Machine-learning estimates, not calculations

| Compound | Theory | Remark | Work of separation [J m-2] |
|---|---|---|---|
| HfMo2(110) covered by NiSb(10-10) | surrogate r2SCAN+rVV10 | - | 3.7 |
| TaNi3(010) covered by TiB(210) | surrogate r2SCAN+rVV10 | - | 5.4 |
| P6/mmm SrPd5(10-10) on R-3c LaAlO3(10-14) | surrogate r2SCAN+rVV10 | this method failed a lab check: work of separation | 1.4 |
| Fm-3m Ag(110) on Ibam Ti6Ge5(011) | surrogate r2SCAN+rVV10 | - | 2.4 |
| YPd3(111) covered by ZrNi3(0001) | surrogate r2SCAN+rVV10 | - | 3.3 |
| Zr3GeO8(001) covered by ZrB2(11-20) | surrogate r2SCAN+rVV10 | this method failed a lab check: work of separation | 2 |
| V3Sb(110) covered by fcc Co(110) | surrogate r2SCAN+rVV10 | - | 5.5 |
| Cu2CdGeSe4(001) covered by TaSi2(0001) | surrogate r2SCAN+rVV10 | this method failed a lab check: work of separation | 1.5 |
| Ta2GaC(0001) covered by Cu3Al(021) | surrogate r2SCAN+rVV10 | - | 4.2 |
| Nb2GaC(0001) covered by NbRh3(110) | surrogate r2SCAN+rVV10 | - | 5.5 |
| ScNiBi(110) covered by KYS2(10-14) | surrogate r2SCAN+rVV10 | - | 0.8 |
| KBrO3(11-20) covered by YCu5(11-21) | surrogate r2SCAN+rVV10 | this method failed a lab check: work of separation | 3.9 |